# Neural-network predictions for possibly hypothetical materials (not first-principles results)

Formula; Space group; Case; Theory; Remark; Result
intermetallic Mg₅MnCu₆; #141; -; ML-r²SCAN; -; predicted bandgap 0.00 eV
GaBeCdAgTe₄; #82; temperature: 300; ML-r2SCAN+rVV10; -; Tr(κ_L)/3 of the isotopically pure material at 300 K (BTE, r2SCAN functional) 3.21 W/m-K
CoCs₂₁Si₇SbSe₂₄; #12; -; ML-r2SCAN+rVV10; -; ΔE_f -1.21 eV atom⁻¹
NpFe4P12; Im-3; interstitial P, in the growth that favours it most; ML-r2SCAN+rVV10 with HSE06 band edges; further charges may be stable; energy of defect formation with the Fermi level at the gap centre 3.65 eV
amorphous As69Sb20Zn11 oxide; -; -; ML-r2SCAN+rVV10; a learned potential made the glass; density 4.61 g/cm³
Ga₃In₂Lu₂TbO₁₂; #2; -; ML-r2SCANh; without LO-TO splitting; highest optical phonon frequency at Γ 719 cm-1
GaSbS4; P2/m; -; ML-r²SCAN; -; shear modulus 19.6 GPa
non-crystalline In₀.₇₂B₀.₂₁W₀.₀₇O₁.₆₀₅; -; -; ML-r2SCAN+rVV10; a learned potential made the glass; formation energy per atom (E_form) -1.99 eV atom⁻¹